Estimates for ideal, clean interfaces

Formula, Functional, Remark, Work of separation [J m-2]
P63/mmc MoTe2(0001) on P63mc InN(11-20), ML-predicted r2SCAN+rVV10, -, 0.5
I4/mmm In(101) on P63/mcm Ta5N6(0001), ML-predicted r2SCAN+rVV10, -, 2
P6/mmm ThIr5(10-10) on P63mc AlN(10-10), ML-predicted r2SCAN+rVV10, this method failed a lab check: work of separation, 2.6
I4/mcm W5Si3(100) on P4/nmm Ta2Se(001), ML-predicted r2SCAN+rVV10, -, 1.3